Learned estimates of DFT results for known or invented materials (not simulated directly).

Task: estimate the ML-r2SCAN with HSE06's shift result for amorphous Si<sub>19.9</sub>B<sub>9.9</sub>P<sub>4.5</sub>O<sub>65.8</sub> (remark: a learned potential made the glass; this method failed a lab check).
Answer: estimated Tauc gap 8.0 eV

Task: estimate the ML-HSE06 + spin-orbit coupling result for the GaSb<sub>0.5</sub>As<sub>0.5</sub>/Ga<sub>0.375</sub>Al<sub>0.625</sub>Sb heterojunction, coherently strained to (001)-oriented AlSb (remark: this method failed a lab check).
Answer: conduction-band edge of Al<sub>0.625</sub>Ga<sub>0.375</sub>Sb above that of GaAs<sub>0.5</sub>Sb<sub>0.5</sub> 1.0 eV

Task: estimate the ML-r2SCAN result for MgAlO(AsO<sub>4</sub>) in C2/c, No. 15.
Answer: electron effective mass 0.4 m_0

Task: estimate the ML model of a dielectric-dependent hybrid + spin-orbit coupling result for β-Al0.5Ga1.5O3/β-Al0.25In0.25Ga1.5O3 on β-Al0.5Ga1.5O3(−201) (remark: this method failed a lab check).
Answer: conduction-band edge of β-Al<sub>0.25</sub>In<sub>0.25</sub>Ga<sub>1.5</sub>O<sub>3</sub> above that of β-Al<sub>0.5</sub>Ga<sub>1.5</sub>O<sub>3</sub> -0.3 eV

Q: What does ML-r2SCAN give for Hf2Ti3In3 in Immm?
A: The formation enthalpy is -0.2 eV/atom.

Task: estimate the ML-r2SCAN+rVV10 result for Sr<sub>6</sub>Y<sub>6</sub>Zn<sub>6</sub>Sb<sub>15</sub>Ru<sub>2</sub> in P1, No. 1.
Answer: plasma frequency 1.4 eV

Q: What does ML-r2SCAN+rVV10 give for PdW<sub>7</sub>Se<sub>16</sub> in P1, No. 1?
A: The electron effective mass is 1.8 m_0.

Q: What does ML-r2SCAN give for YRh<sub>2</sub>B<sub>2</sub>C in I4/mmm, No. 139?
A: The estimated energy gap is 0.0 eV.

Q: What does ML-HSE06 give for C2H8N2O3Pt in P212121?
A: The estimated energy gap is 4.2 eV.

Q: What does ML-r2SCAN give for the (111) surface of Ag4ZnP12 in P21/c?
A: The VBM depth below vacuum is 4.9 eV.

Q: What does ML-r2SCAN give for the (112) face of V<sub>7</sub>Ni in P4/mmm, No. 123?
A: The WF is 4.6 eV.

Q: What does an ML model of the study of a defect (r2SCAN, against HSE06's band edges, with one trapped carrier's self-interaction removed) give for Li<sub>Zn</sub> in ZnGaPO in Pmn2<sub>1</sub>, No. 31 (remark: further charges may be stable)?
A: The ΔE<sub>f</sub> of the defect at midgap under optimal growth conditions for its formation is 0.7 eV.

Task: estimate the ML model of the study of adsorption in HSE06 (starting from r2SCAN's structures) result for the (10-11) face of P<sub>2</sub>Cu<sub>3</sub>C<sub>4</sub> in P6<sub>3</sub>/mmc, No. 194.
Answer: E<sub>ads</sub>(Cl) from HSE06 -1.1 eV

Task: estimate the ML-r2SCAN+rVV10 result for SrCd3Sn4Se12 in Pnma.
Answer: effective mass (holes) 1.2 m_0

Q: What does ML-r2SCAN+rVV10 give for Na<sub>2</sub>CsTlBr<sub>4</sub> in Cmcm, No. 63?
A: The electron effective mass is 0.8 m_0.

Q: What does ML-r2SCAN give for amorphous iron-tantalum-boron-phosphorus (61 at.% Fe, 18 at.% Ta, 7 at.% B and 14 at.% P) (remark: a learned potential made the glass)?
A: The energy of formation is -0.1 eV/atom.

Task: estimate the ML model of the study of adsorption in HSE06+D4 (starting from r2SCAN's structures) result for the (011) face of MnInCrS<sub>4</sub> in Imma, No. 74.
Answer: adsorption energy E<sub>ads</sub> of CO calculated using HSE06 with the D4 dispersion correction -0.7 eV

Q: What does ML-r2SCAN+rVV10 give for La<sub>12</sub>Cu<sub>5</sub>P in C2/m, No. 12?
A: The plasma frequency is 2.1 eV.

Task: estimate the ML-HSE06 + spin-orbit coupling result for the GaSb<sub>0.5625</sub>As<sub>0.4375</sub>/Ga<sub>0.25</sub>In<sub>0.75</sub>As heterojunction, coherently strained to (001)-oriented InP (remark: this method failed a lab check).
Answer: conduction-band edge of In<sub>0.75</sub>Ga<sub>0.25</sub>As above that of GaAs<sub>0.4375</sub>Sb<sub>0.5625</sub> -0.6 eV

Task: estimate the ML-r2SCAN+rVV10 with HSE06 band edges result for Cmcm TiSi<sub>2</sub>(010) on Fm-3m BaF<sub>2</sub>(111) (remark: this method failed a lab check).
Answer: n-type SBH 1.9 eV

Q: What does ML-r2SCAN give for Y<sub>4</sub>Rh<sub>2</sub>Zn<sub>5</sub> in P2/m, No. 10?
A: The incompressibility is 74 GPa.

Task: estimate the ML model of a dielectric-dependent hybrid + spin-orbit coupling result for NaSbO3/KSbO3 on AgTaO3(001) (remark: this method failed a lab check).
Answer: valence-band edge of NaSbO<sub>3</sub> above that of KSbO<sub>3</sub> -0.3 eV

Q: What does ML-r2SCAN with HSE06 band edges give for SiGe(100) contacted by YTe (remark: this method failed a lab check)?
A: The n-type SBH is 0.5 eV.

Q: What does ML-r2SCAN give for the (001) face of BaNi<sub>2</sub>O<sub>4</sub> in I4<sub>1</sub>/amd, No. 141?
A: The VBM depth below vacuum is 3.7 eV.

Q: What does ML-r2SCAN give for SrCoGe<sub>2</sub> in Cmcm, No. 63?
A: The mean linear CTE at room temperature is 14 ppm/K.

Q: What does ML-r2SCAN+rVV10 give for GdY2TlCSeS2 in R3m?
A: The electron effective mass is 0.7 m_0.

Q: What does an ML model of the study of adsorption in HSE06 (starting from r2SCAN's structures) give for the (113) face of Sr<sub>8</sub>In<sub>4</sub>Ga<sub>3</sub>Au in Fmm2, No. 42?
A: The E<sub>ads</sub>(H) from HSE06 is -0.6 eV.

Task: estimate the ML-HSE06 result for Ga<sub>P</sub> in GaPSe<sub>2</sub>S<sub>2</sub> in P222, No. 16 (remark: further charges may be stable).
Answer: (+/0) charge transition level above the VBM 0.4 eV

Task: estimate the ML-r2SCAN+rVV10 result for AgAu3S2 in R-3m.
Answer: incompressibility 42 GPa

Task: estimate the ML-r2SCAN+U result for the (010) face of Mo<sub>2</sub>O<sub>4</sub>(P<sub>2</sub>O<sub>7</sub>) in Pc, No. 7 (from the bulk band edges).
Answer: VBM depth below vacuum 9.2 eV

Task: estimate the ML-r2SCAN+rVV10 with HSE06 band edges result for Al<sub>3</sub>Sc(111) on a KMgF<sub>3</sub>(110) (cubic perovskite structure) substrate.
Answer: n-type SBH 2.7 eV

Q: What does ML-BEEF-vdW, on RPBE's structures give for the (001) face of Zr<sub>2</sub>Ni<sub>2</sub>Zn in Immm, No. 71?
A: The E<sub>ads</sub>(H) from BEEF-vdW is -0.6 eV.